Machine-learning estimates, not calculations

interface between Al$_3$Sc (111) and FeB-type TiSi (110) by surrogate r2SCAN+rVV10 (remark: this method has passed no lab check, and failed one on pairs that react) -> separation work 2.29 J m⁻²